Approximate values from a learned model for materials that may not exist (not calculations).

Task: estimate the ML-DFT-r2SCAN result for Sc4RhPd2Al (R-3m).
Answer: ω_p,min 3.80 eV

Q: What does ML-r2SCAN+rVV10 give for In1 La3 Se2 (Immm)?
A: The ω_p,min is 2.09 eV.

Task: estimate the ML-DFT-r2SCAN result for Bi2 Cu1 Mn8 Pt3 Zr4 (Cmmm).
Answer: ω_p,min 1.25 eV

Task: estimate the ML-DFT-r2SCAN result for Ag4 Hf1 Zn5 (P4/mmm).
Answer: ω_p,min 5.49 eV

Task: estimate the ML-DFT-r2SCAN result for Mg8 Si8 Zr5 (C2/m).
Answer: ω_p,min 1.77 eV

Task: estimate the ML-DFT-r2SCAN result for Hf6 La1 N1 (R-3).
Answer: ω_p,min 1.98 eV

Q: What does ML-DFT-r2SCAN give for Al4 Ga2 La1 Mn1 (P4/mmm)?
A: The ω_p,min is 2.81 eV.

Task: estimate the ML-DFT-r2SCAN result for B2 Rh4 Tc1 (Ima2).
Answer: ω_p,min 2.59 eV

Q: What does ML-r2SCAN+U give for Mg1 Ni4 O16 Os6 (Pmmn)?
A: The ω_p,min is 0.50 eV.

Task: estimate the ML-DFT-r2SCAN result for Ga2 Re1 Si1 (P42/n).
Answer: ω_p,min 2.16 eV

Q: What does ML-DFT-r2SCAN give for La2 N1 Sn1 Ti1 (P4mm)?
A: The ω_p,min is 1.90 eV.

Q: What does ML-DFT-r2SCAN give for C2 Mn1 S4 V4 (P2/m)?
A: The ω_p,min is 0.77 eV.

Q: What does ML-DFT-r2SCAN give for Au5 Pt1 Ta4 Ti2 (Cmmm)?
A: The ω_p,min is 2.74 eV.

Task: estimate the ML-DFT-r2SCAN result for Au5 Rh1 Sn2 (Pbam).
Answer: ω_p,min 4.01 eV

Q: What does ML-DFT-r2SCAN give for As4 Cr1 Ti2 (P-6)?
A: The ω_p,min is 1.70 eV.

Task: estimate the ML-DFT-r2SCAN result for In5 La2 Os3 (Ibam).
Answer: ω_p,min 1.74 eV

Task: estimate the ML-DFT-r2SCAN result for Ga4 Si1 (P2/c).
Answer: ω_p,min 6.02 eV

Q: What does ML-DFT-r2SCAN give for Pd3 Pt1 Rh2 Sc1 Y6 (R3m)?
A: The ω_p,min is 3.64 eV.

Q: What does ML-DFT-r2SCAN give for Li3 Mg2 Si5 (P4/mmm)?
A: The ω_p,min is 3.44 eV.

Task: estimate the ML-DFT-r2SCAN result for Al2 Ca1 Mg1 Rh1 (P4/nmm).
Answer: ω_p,min 3.50 eV

Q: What does ML-DFT-r2SCAN give for Ho5 P4 Si10 (P4/mbm)?
A: The ω_p,min is 2.02 eV.

Q: What does ML-r2SCAN+rVV10 give for Cu1 Ni1 Se3 Zn1 (P21/m)?
A: The ω_p,min is 0.96 eV.

Task: estimate the ML-DFT-r2SCAN result for Ga3 Nb2 Ti3 (Immm).
Answer: ω_p,min 2.12 eV

Task: estimate the ML-DFT-r2SCAN result for Ba3Pd2Zn7 (Cmmm).
Answer: ω_p,min 2.55 eV